Rough figures, taken from calculations and perturbed at random.

We report the approximate r²SCAN+rVV10 with HSE06 band edges ΔEv (HfSeS relative to Ca(OH)₂) for a Ca(OH)₂/HfSeS heterobilayer (remark: this method failed a lab check: barrier for holes) as about 0.4 eV.
Method: approximate r2SCAN meta-GGA; property: pairing energy for (Al_Si–O_C)• from Al_Si′ + O_C•• (positive if bound); structure: a nearest-neighbor Al_Si–O_C pair in β-silicon carbide; value: about 1.69 eV.
Within approximate r²SCAN (Ansatz, on a learned potential's structure, coarse mesh), the segregation energy per defect for the Σ5(310) Mo GB co-doped with C (interstitial position 1 and compact substitutional position) and O (interstitial position 2) comes to -1.7 eV.
Note that the approximate r2SCAN meta-GGA ΔE relative to the closest pair (lowest found, q = -3, d = 4.17 Å) for a nearest-neighbor C_O–Sc_Hf pair in ordered Hf₀.₅Zr₀.₅O₂ (Pc, no. 7, an ordered alloy) is about -0.37 eV.
Note on Mn hopping between interstitial positions in zinc-blende ZnS (F4̄3m, no. 216, +2 charge state, unpaired electrons: 5): 3D migration barrier with approximate HSE06 hybrid DFT is 0.97 eV.
The pairing energy for neutral defects (positive if bound) for Ge on Si's site next to interstitial Cl in diamond cubic Si (Fd-3m), according to approximate HSE06 hybrid DFT, is about -0.4 eV.
In this work, the E_seg,min for the vanadium impurity in W at T = 850 K at the approximate r2SCAN meta-GGA level is -0.1 eV.
The approximate HSE06 hybrid DFT value of the (2-/3-) thermodynamic transition level below the conduction band edge for a nearest-neighbor Nb_W–Va_W pair in 2H-tungsten diselenide (P6₃/mmc, no. 194) is 0.19 eV.
In the case of TaMoN in contact with BeTe(001) (remark: this method failed its lab check), the hole Schottky barrier from approximate r²SCAN with HSE06 band edges is about 0.17 eV.
Evaluating the hole Schottky barrier for the largely disordered LaRu–a-HfO₂ interface, interfacial oxygen 4.5 nm⁻² (remark: a learned potential made the glass; doubtful) with approximate r²SCAN with HSE06 band edges gives 4.4 eV.
[approximate r²SCAN+rVV10] The ideal work of separation for R3̄m Al₄C₃(0001)/I4/mmm Bi₂O₂Te(112) is about 0.9 J/m^2.
The predicted ΔEc (WSeTe relative to WTeS) for a WSeTe/WTeS heterobilayer, using approximate r²SCAN+rVV10 with HSE06 band edges, is 0.9 eV.
